Output of a DFT surrogate for materials that may not exist.

Ga2SiN3 [P-1] by ML-r²SCAN -> static k value 9.9